compound, space group, method, result
CaV4Ga6Se23, C2/c, ML-r2SCAN with spin–orbit coupling, k-linear spin-splitting coefficient of the valence band 0.000 eV Å
Mo7IrBr24, P6_3/m, ML-r2SCAN+rVV10, bulk modulus 16 GPa
NaNi4As12, Im-3, ML-r²SCAN, elastic stiffness constant C11 187 GPa
Pt4PdGa3, Pm, ML-r²SCAN, elastic stiffness constant C13 146 GPa
Sr6Sb2AsN, P21/c, ML-r2SCAN+rVV10, estimated E_g^dir (with SOC) 1.1 eV
CaLa, P3m1, ML-r²SCAN, R_min at the reflectivity dip 59 %
V11Zr5, Pm, ML-BEEF-vdW, net magnetic moment μ 0.00 μB/atom
HgGa2Si6Se2, R-3m, ML-r2SCAN+rVV10, n-type DOS effective mass 0.8 m0
La2NiTiO6, Pca2_1, ML-r2SCAN+U and PBEsol+U, frequency of the highest polar LO mode 726 1/cm
CaY2Se4, I-42d, ML-r2SCAN+rVV10, zero-point energy 26 meV/atom
Sc2S3, P2_1/m, ML-r2SCAN shifted to the HSE06 gap, 589 nm birefringence 0.11
Na2RuF6, C2, ML-r2SCAN shifted to the HSE06 gap, static refractive index n(0) 1.56